Estimated by a model fitted to DFT

Formula & Functional & Remark & Work of separation [J/m²] \\
\hline
trigonal dititanium oxide (10$\bar{1}$0)/rhombohedral gallium fluoride (01$\bar{1}$2) stack & ML-estimated r2SCAN+rVV10 & this method failed a lab check: work of separation & 3 \\
hexagonal strontium(10$\bar{1}$0)/trigonal gallium phosphate (0001) stack & ML-estimated r2SCAN+rVV10 & this method failed a lab check: work of separation & 3.2 \\